Properties predicted by machine learning for known or invented materials.

With an ML model of the study of adsorption in HSE06+D4 (starting from r2SCAN's structures), we obtain for the (111) surface of GeAl6 in Cmcm an adsorption energy of NH3 by HSE06+D4 of -0.88 eV.
With ML-RPBE, we obtain for the (010) Ta$_4$IrC$_2$ surface in Cmcm, orthorhombic an adsorption energy of H by RPBE of -0.80 eV.
Calculations on the (10$\bar{1}$1) YAu$_3$B$_2$ surface in P6/mmm, hexagonal with an ML model of the study of adsorption in HSE06+D4 (starting from r2SCAN's structures) yield an adsorption energy of H by HSE06+D4 of -0.63 eV.
With an ML model of the study of adsorption in HSE06 (starting from r2SCAN's structures), we obtain for the (112) NiPd$_5$O surface in P4/mmm, tetragonal an adsorption energy of C by HSE06 of 1.96 eV.
With an ML model of the study of adsorption in HSE06+D4 (starting from r2SCAN+rVV10's structures), we obtain for the (221) surface of Co6Si2Ni6GeS in Fm-3m an adsorption energy of CO by HSE06+D4 of -2.27 eV.
Calculations on the (112) BaSr$_2$Au$_8$In$_3$ surface in I$\bar{4}$m2, tetragonal with ML-r2SCAN yield an adsorption energy of HCOO by r2SCAN of -2.64 eV.
With ML-RPBE, we obtain for the (101) surface of FeNiGe2 in Pmn21 an adsorption energy of H by RPBE of -0.19 eV.
With ML-RPBE, we obtain for the (0001) surface of La3ZrSc9SiRu4 in R-3m an adsorption energy of H by RPBE of -0.76 eV.